formula	symmetry	case	functional	remark	result
Ca3(SeO4)(PoO3)2	P2_1	-	ML-r²SCAN	-	bulk modulus B 51.0 GPa
RbMg4Bi3(112)	P4/mmm	from the bulk band edges	ML-HSE06	-	VBM depth below vacuum 4.14 eV
glassy 38.9Al2O3·61.1MgO	-	-	ML-r²SCAN	a learned potential made the glass	predicted gap with tail states 3.72 eV
VCo6Si	P4/mmm	-	ML-r²SCAN	-	enthalpy of formation -0.12 eV atom⁻¹
H45C19N7O7	Cm	-	ML-r²SCAN+rVV10	-	electron band mass 6.0 mₑ
C6H4BrCu2N5	Cc	-	ML-r²SCAN+rVV10	-	electron band mass 5.2 mₑ
PtHfS4	P-3m1	-	ML-r²SCAN+rVV10	-	predicted band gap 0.97 eV
Rb3GaSn4	Pmmn	-	ML-r²SCAN	-	hole mass 0.49 mₑ
Sm2Zn(SO4)2(TeO3)2	P-1	-	ML-r²SCAN	-	electron band mass 3.0 mₑ
Mn16Ni7RuO16	Ibam	-	ML-HSE06 with spin-orbit coupling	-	predicted band gap 0.94 eV
ML bismuth telluride in contact with zinc(0001)	-	-	ML-r²SCAN+rVV10	-	unrelaxed work of separation W_sep 0.45 J/m2
Ni2C	P-3m1	neutral C vacancy, C-rich	ML-r²SCAN	-	formation enthalpy -0.10 eV